# Output of a DFT surrogate for real and hypothetical materials

P4₁2₁2 MgAs₄(100) contacted by P6/mmm YSi₂(101̄1), lattice match 2 was studied in ML-r²SCAN+rVV10 with HSE06 band edges (remark: this method failed a lab check), where its electron barrier equals 0.86 eV.